At the ML-r²SCAN+rVV10 level, a-(Al<sub>2</sub>O<sub>3</sub>)<sub>0.52</sub>(K<sub>2</sub>O)<sub>0.48</sub> (remark: a learned potential made the glass) shows a mass per unit volume of 2.62 g/cm3.
At the ML-r²SCAN+rVV10 level, a-(TeO<sub>2</sub>)<sub>0.837</sub>(B<sub>2</sub>O<sub>3</sub>)<sub>0.081</sub>(In<sub>2</sub>O<sub>3</sub>)<sub>0.081</sub> (remark: a learned potential made the glass) shows a mass per unit volume of 5.38 g/cm3.
At the ML-r²SCAN+rVV10 level, a-(TiO<sub>2</sub>)<sub>0.734</sub>(Y<sub>2</sub>O<sub>3</sub>)<sub>0.266</sub> (remark: a learned potential made the glass) shows a mass per unit volume of 4.55 g/cm3.
According to ML-r²SCAN+rVV10, a-(MgO)<sub>0.43</sub>(ZnO)<sub>0.23</sub>(SnO<sub>2</sub>)<sub>0.22</sub>(GeO<sub>2</sub>)<sub>0.12</sub> (remark: a learned potential made the glass) has a mass per unit volume of 4.86 g/cm3.
According to ML-r²SCAN+rVV10, 60Ga2O3–40SiO2 glass (mol%) (remark: a learned potential made the glass) has a mass per unit volume of 4.31 g/cm3.
According to ML-r²SCAN+rVV10, amorphous Fe63Pb19Ti18 oxide (remark: a learned potential made the glass) has a mass per unit volume of 5.80 g/cm3.
At the ML-r²SCAN+rVV10 level, a-Si<sub>43</sub>As<sub>31</sub>Se<sub>26</sub> (at.%) (remark: a learned potential made the glass) shows a mass per unit volume of 3.63 g/cm3.
According to ML-r²SCAN+rVV10, a-Ag<sub>4</sub>Ge<sub>15</sub>Sb<sub>19</sub>Se<sub>62</sub> (at.%) (remark: a learned potential made the glass) has a mass per unit volume of 4.88 g/cm3.
According to ML-r²SCAN, Ni<sub>48</sub>Nb<sub>13</sub>Si<sub>39</sub> metallic glass (at.%) (remark: a learned potential made the glass) has a mass per unit volume of 6.96 g/cm3.
According to ML-r²SCAN+rVV10, a-(TiO<sub>2</sub>)<sub>0.655</sub>(Bi<sub>2</sub>O<sub>3</sub>)<sub>0.19</sub>(HfO<sub>2</sub>)<sub>0.155</sub> (remark: a learned potential made the glass) has a mass per unit volume of 6.52 g/cm3.
According to ML-r²SCAN+rVV10, amorphous Si72Ca17Mg11 oxynitride with 58% N (remark: a learned potential made the glass) has a mass per unit volume of 2.88 g/cm3.
At the ML-r²SCAN+rVV10 level, a-BO<sub>0.734</sub>N<sub>0.51</sub> (remark: a learned potential made the glass) shows a mass per unit volume of 2.05 g/cm3.
According to ML-r²SCAN, Au<sub>73</sub>B<sub>27</sub> metallic glass (at.%) (remark: a learned potential made the glass) has a mass per unit volume of 13.55 g/cm3.
According to ML-r²SCAN+rVV10, a-Ag<sub>10</sub>Ge<sub>3</sub>Te<sub>87</sub> (at.%) (remark: a learned potential made the glass) has a mass per unit volume of 6.14 g/cm3.
According to ML-r²SCAN+rVV10, a-Si<sub>13</sub>As<sub>14</sub>Sb<sub>28</sub>Te<sub>45</sub> (at.%) (remark: a learned potential made the glass) has a mass per unit volume of 5.30 g/cm3.
At the ML-r²SCAN+rVV10 level, amorphous Si48Al33Zr19 oxynitride with 39% N (remark: a learned potential made the glass) shows a mass per unit volume of 3.47 g/cm3.
At the ML-r²SCAN+rVV10 level, a-Si<sub>0.78</sub>Al<sub>0.22</sub>O<sub>0.702</sub>N<sub>0.792</sub> (remark: a learned potential made the glass) shows a mass per unit volume of 2.86 g/cm3.
At the ML-r²SCAN+rVV10 level, a-(CaO)<sub>0.66</sub>(MgO)<sub>0.34</sub> (remark: a learned potential made the glass) shows a mass per unit volume of 2.92 g/cm3.
According to ML-r²SCAN, a-Fe<sub>67</sub>W<sub>19</sub>N<sub>14</sub> (at.%) (remark: a learned potential made the glass) has a mass per unit volume of 10.41 g/cm3.
At the ML-r²SCAN+rVV10 level, amorphous Ge35Sb26Te39 (remark: a learned potential made the glass) shows a mass per unit volume of 5.69 g/cm3.
At the ML-r²SCAN level, a-Fe<sub>51</sub>B<sub>44</sub>C<sub>5</sub> (at.%) (remark: a learned potential made the glass) shows a mass per unit volume of 6.61 g/cm3.
At the ML-r²SCAN+rVV10 level, a-(ZnO)<sub>0.62</sub>(WO<sub>3</sub>)<sub>0.23</sub>(SiO<sub>2</sub>)<sub>0.15</sub> (remark: a learned potential made the glass) shows a mass per unit volume of 5.43 g/cm3.
At the ML-r²SCAN+rVV10 level, amorphous Ge29Sn10Te52S9 (remark: a learned potential made the glass) shows a mass per unit volume of 5.37 g/cm3.
According to ML-r²SCAN+rVV10, a-(In<sub>2</sub>O<sub>3</sub>)<sub>0.681</sub>(WO<sub>3</sub>)<sub>0.185</sub>(ZnO)<sub>0.134</sub> (remark: a learned potential made the glass) has a mass per unit volume of 6.91 g/cm3.